Surrogate-model predictions for possibly hypothetical materials:

interface of BaTiO3 with Pb0.5Ba0.5TiO3 on NdScO3(001)
functional: an ML model of a dielectric-dependent hybrid with spin–orbit coupling
remark: this method failed a lab check
conduction band offset ΔE_c (positive if lower in BaTiO3): -0.07 eV

interface of KSb0.5Ta0.5O3 with CaTi0.25Zr0.75O3 on GdScO3(001)
functional: an ML model of a dielectric-dependent hybrid with spin–orbit coupling
remark: this method failed a lab check
conduction band offset ΔE_c (positive if lower in KTa0.5Sb0.5O3): 0.17 eV

interface of β-Ga1.5In0.5O3 with β-Ga1.75Al0.25O3 on β-Al1.25Ga0.75O3(−201)
functional: an ML model of a dielectric-dependent hybrid with spin–orbit coupling
remark: this method failed a lab check
conduction band offset ΔE_c (positive if lower in β-In0.5Ga1.5O3): 0.51 eV

KNbO3/Y0.5Bi0.5Al0.25Sc0.75O3 on GdScO3(001)
functional: an ML model of a dielectric-dependent hybrid with spin–orbit coupling
remark: this method failed a lab check
conduction band offset ΔE_c (positive if lower in KNbO3): 2.08 eV

La0.5Bi0.5ScO3/LaInO3 on K0.5Na0.5TaO3(001)
functional: an ML model of a dielectric-dependent hybrid with spin–orbit coupling
remark: this method failed a lab check
conduction band offset ΔE_c (positive if lower in La0.5Bi0.5ScO3): 0.48 eV

interface of SrSnO3 with LaY0.5Al0.5O3 on BaHf0.5Ti0.5O3(001)
functional: an ML model of a dielectric-dependent hybrid with spin–orbit coupling
remark: this method failed a lab check
conduction band offset ΔE_c (positive if lower in SrSnO3): 3.06 eV

interface of β-Al0.75In0.5Ga0.75O3 with β-Ga1.75In0.25O3 on β-AlGaO3(010)
functional: an ML model of a dielectric-dependent hybrid with spin–orbit coupling
remark: this method failed a lab check
conduction band offset ΔE_c (positive if lower in β-Al0.75In0.5Ga0.75O3): -0.16 eV

interface of Y0.5La0.5ScO3 with PbTi0.5Hf0.5O3 on SrTiO3(001)
functional: an ML model of a dielectric-dependent hybrid with spin–orbit coupling
remark: this method failed a lab check
conduction band offset ΔE_c (positive if lower in La0.5Y0.5ScO3): -2.29 eV

interface of PbHfO3 with KNbO3 on BaTiO3(001)
functional: an ML model of a dielectric-dependent hybrid with spin–orbit coupling
remark: this method failed a lab check
conduction band offset ΔE_c (positive if lower in PbHfO3): -0.92 eV

interface of BaTiO3 with LaScO3 on PbTi0.5Ge0.5O3(001)
functional: an ML model of a dielectric-dependent hybrid with spin–orbit coupling
remark: this method failed a lab check
conduction band offset ΔE_c (positive if lower in BaTiO3): 2.82 eV

interface of PbZrO3 with Pb0.5Sr0.5ZrO3 on Ba0.5Sr0.5Zr0.75Ti0.25O3(001)
functional: an ML model of a dielectric-dependent hybrid with spin–orbit coupling
remark: this method failed a lab check
conduction band offset ΔE_c (positive if lower in PbZrO3): 0.92 eV

interface of KNbO3 with Ag0.5K0.5NbO3 on LaAl0.25In0.75O3(001)
functional: an ML model of a dielectric-dependent hybrid with spin–orbit coupling
remark: this method failed a lab check
conduction band offset ΔE_c (positive if lower in KNbO3): 0.05 eV

interface of β-Ga0.75Al1.25O3 with β-Ga2O3 on β-Al1.25Ga0.75O3(001)
functional: an ML model of a dielectric-dependent hybrid with spin–orbit coupling
remark: this method failed a lab check
conduction band offset ΔE_c (positive if lower in β-Al1.25Ga0.75O3): -1.24 eV

interface of NaNbO3 with Ba0.5Pb0.5Hf0.25Ti0.75O3 on PrScO3(001)
functional: an ML model of a dielectric-dependent hybrid with spin–orbit coupling
remark: this method failed a lab check
conduction band offset ΔE_c (positive if lower in NaNbO3): 0.15 eV

interface of Sr0.5Ba0.5HfO3 with AgTaO3 on SrTiO3(001)
functional: an ML model of a dielectric-dependent hybrid with spin–orbit coupling
remark: this method failed a lab check
conduction band offset ΔE_c (positive if lower in Ba0.5Sr0.5HfO3): -1.80 eV

interface of β-Al0.5In0.25Ga1.25O3 with β-In0.25Al0.75GaO3 on β-Al2O3(−201)
functional: an ML model of a dielectric-dependent hybrid with spin–orbit coupling
remark: this method failed a lab check
conduction band offset ΔE_c (positive if lower in β-Al0.5In0.25Ga1.25O3): 0.28 eV